However they are worded, all statements below give machine-learned estimates of the named method's results, not calculations or measurements. Some random noise has been added.

For Al on Si's site next to interstitial Cr in zinc-blende SiGe (F-43m, an ordered alloy), the ML-hybrid DFT (HSE06) complex binding energy (energy released on pairing) for neutral pair from neutral constituents is about 1.3 eV.
ML-DFT (r2SCAN) dopant segregation energy for the bismuth-on-Si substitution at the plane of contact between YIn₃ (relaxed from COD 1539399) and Si(001) (remark: an idealized interface): -1.8 eV.
Here the energy of segregation (dopant at the optimal interface site minus dopant in the semiconductor) for an extra zirconium atom between lattice sites at the interface of GdSi on Si(110) (remark: an idealized interface) is given by ML-DFT (r2SCAN) as -3.9 eV.
The entry for Cr_{Al}-O_{i} in zinc-blende AlAs (#216) records the ML-hybrid DFT (HSE06) pairing energy (neutral defects, positive = bound) as 1.0 eV.
The ML-r²SCAN+rVV10 result for the work of separation (relaxed, with the impurity staying on whichever surface gives the lower energy) of the Au(111)/WO₃(001) (monoclinic tungsten trioxide structure) stack with aluminum impurities at 5.5e14 cm⁻² between the layers (remark: this method failed a lab check: a work of adhesion's change between two substrates) is 1.2 J/m^2.
Note that the ML-hybrid DFT (HSE06) binding energy (positive if they attract) (between neutral defects) for the Se(Ge)-Cu(Ge) associate in α-Ge is 2.0 eV.
The ML-r²SCAN+rVV10 value of the relaxed adhesion energy (work per area to split the interface, minimized over which surface keeps the impurity) for a film of Rh(111) on LiF(110) (rock salt structure) with 12.8 atoms/nm² of carbon at the interface (remark: this method failed a lab check: a work of adhesion's change between two substrates) is 0.7 J/m^2.
For an interface holding oxygen at an areal density of 6.8 nm^-2 between Ta(110) and GaN(101̄0) (wurtzite structure) (remark: not checked against measurements), the relaxed adhesion energy (work per area to split the interface, minimized over which surface keeps the impurity) expected from ML-DFT (r2SCAN) is 1.4 J/m^2.
ML-DFT (r2SCAN) puts the interface segregation energy (referenced to the dopant inside the semiconductor, negative if the best interface site attracts it) for nitrogen substituting for Si at the interface between TiRu and Si(001) (remark: an idealized interface) at about -2.39 eV.
Note that the ML-DFT (r2SCAN) interface segregation energy for a single vanadium interstitial at the SiGe(001) face beneath a layer of Ru₂Si (remark: an idealized interface) is -1.8 eV.
Applied to the Au(111)/SrF₂(111) (fluorite structure) junction incorporating 3.0e14 boron atoms per square centimetre (remark: not checked against measurements), ML-DFT (r2SCAN) gives the work of separation as 0.19 J/m^2.
What does ML-DFT (r2SCAN) give for the work of separation (relaxed separated slabs minus the joined interface, per unit area, with the impurity on its preferred side) of the interface between Al₃Sc(111) and IrO₂(100) (rutile structure) containing a sheet density of 5.7e14 nitrogen atoms per cm² (remark: not checked against measurements)? about 4.89 J/m^2.
This section concerns the Sn(100)/Li₃PO₄(110) (lithiophosphate structure) boundary decorated with nitrogen at a coverage of 1/3 ML (remark: this method failed a lab check: a work of adhesion's change between two substrates), whose relaxed work of separation (cost per unit area of detaching the film, with the impurity on the more favourable face) in ML-r²SCAN+rVV10 is about 0.5 J/m^2.
Method: ML-hybrid DFT (HSE06); property: binding energy (positive if they attract) (between neutral defects); structure: a vacancy of Si next to Sn on Si's site in α-quartz SiO2 (P3221); value: about 2.4 eV.
Method: ML-hybrid DFT (HSE06); property: E_bind (neutral defects, positive if bound); structure: an iron-for-silicon substitution paired with a manganese-for-germanium substitution in zinc-blende Si₀.₅Ge₀.₅ (F4̄3m, cubic, modeled as an ordered alloy); value: 1.60 eV.
The short answer is that the ML-DFT (r2SCAN) interface segregation energy (lowest-energy interface site minus semiconductor bulk site) for the Rh/Si(111) heterointerface hosting one zinc atom in an interstitial position (remark: an idealized interface) is -2.5 eV.
Within the ML-hybrid DFT (HSE06) approximation, the complex binding energy (positive = bound) for neutral pair from neutral constituents for Be_Ge-Cr_i in diamond-cubic Ge (Fd-3m, No. 227) takes the value about 1.8 eV.
Note that the ML-hybrid DFT (HSE06) complex binding energy for neutral pair from neutral constituents (energy cost of separating the pair) for Ga on Si's site next to interstitial Al in Si2N2O (Cmc21) is 5.8 eV.
